Approximate values: calculated results with some random noise added.

If approximate HSE06 is used for interstitial Cl at the In0.5Ga0.5P/GaAs(001) interface (incorporated dose: 1.56x10^14 at/cm2), the resulting energy of an interstitial at the interface relative to the main interface site is 0.00 eV.
The approximate HSE06 value of the segregation energy E_seg from the Al0.25Ga0.75N interior for substitutional Cd on the Al or Ga site at the Al0.25Ga0.75N/GaN(0001) heterointerface (incorporated dose: 2.85x10^14 at/cm2) is -0.08 eV.
Applied to a pair made of Sc replacing Hf and F replacing O in monoclinic HfO2 (P21/c) (remark: at or just beyond a band edge in HSE06), approximate PBE0 gives the (−1/−2) double acceptor level above the valence band as about 5.73 eV.
The approximate HSE06 value of the segregation energy E_seg from the AlAs interior for substitutional Sc on the Al or Ga site at the AlAs/GaAs(001) heterointerface (incorporated dose: 1.56x10^14 at/cm2) is about 0.10 eV.
With exchange and correlation described by approximate HSE06, the ΔEm for migration in the (0 0 1) plane for migration of the K interstitial in GaN (q = +1) is about 0.2 eV.
Going by approximate HSE06, the (+3/+2) triple donor level above the valence band for N on C's site next to O on C's site in 3C-SiC (F-43m) should be about 1.77 eV.
Density functional theory with approximate HSE06 puts the binding energy of the complex (positive means attraction) for EF at the VBM for a pair made of Si replacing As and C replacing As in GaAs at -0.2 eV.
For substitutional Ga on the Al or In site at the In0.5Al0.5As/InP(001) heterointerface (incorporated dose: 1.43x10^14 at/cm2), we find the approximate r²SCAN segregation energy E_seg from the InP interior to be 0.0 eV.
At the approximate PBE0 level, the binding energy of the complex (positive means attraction) for C_O (q = +2) + C_O (q = +4) → (C_O-C_O) (q = +6) for a pair made of C replacing O and C replacing O in bixbyite In2O3 (Ia-3) (remark: C_O–C_O(+6) may not be converged; the host may rearrange around C_O(+4); a level of C_O–C_O may be missing) is about -0.41 eV.
This section concerns a pair made of Sc replacing Al and C replacing N in AlN, whose metastable (+3/+2) triple donor level above the valence band in approximate HSE06 is about 0.0 eV.
Checked the approximate HSE06 (+2/0) transition level below the conduction band for a pair made of F replacing O and F replacing O in zircon-type HfSiO4 (remark: F_O–F_O(0) has rearranged away from the named sites; the host may rearrange around F_O–F_O(0)) and got about 2.18 eV.
Based on approximate r²SCAN, the (+4/+2) transition level above the valence band for an oxygen divacancy in monoclinic ZnGaInO4 (P2/m, chemically ordered alloy) (remark: v_O–v_O(+4) may not be converged) is estimated at 0.46 eV.
For a system consisting of migration of the Hf interstitial in monoclinic ZnGaInO4 (P2/m, ordered crystalline, q = +4) (remark: In r2SCAN a form with the displaced host atom further from the guest, or the host further rearranged, lies up to 0.9 eV below the lowest compact form), the approximate r²SCAN Em along [0 1 0] is about 0.99 eV.
The approximate r²SCAN result for the binding energy of the complex (positive means attraction) for P_Si (q = +1) + O_i (q = -2) → (P_Si-O_i) (q = -1) of a pair made of a native O interstitial and P replacing Si in quartz (SiO2) (P3221) is 2.99 eV.
We consider a pair made of Ni in an interstitial position and a substitutional In dopant in Si, for which the approximate HSE06 (+1/0) donor level below the conduction band is about 1.5 eV.
The electron barrier from Bi2Se3 into InAs obtained with approximate r2SCAN+rVV10 with HSE06 band edges for F-43m InAs(111)A on R-3m Bi2Se3(0001) is about 1.2 eV.
Question: For the phosphorus impurity occupying silicon site 2 in plane 3, surrounded by 4 Si, at an amorphous Ti0.50Si0.50 contact on silicon (sample 1), what is the electron Schottky barrier shift ΔφBn in approximate r2SCAN (VASP, relaxed)? Answer: about -0.43 eV.
